Estimates for ideal, clean interfaces

| crystal | method | work of separation [J/m²] |
|---|---|---|
| film of ZrGe(110) on ZrSi₂(010) | ML-predicted r2SCAN+rVV10 | 2.61 |
| Fm-3m Pd(110) on Fm-3m Ca(110) | ML-predicted r2SCAN+rVV10 | 3.73 |